Estimated by a model fitted to DFT

hafnia (HfO₂) (Pca2₁, No. 29), Fe-In pair (Feᵢ–In_{Hf}) by ML-DFT-HSE06 (remark: shallow levels aren't counted) → E(3-/-) - E_VBM 5.48 eV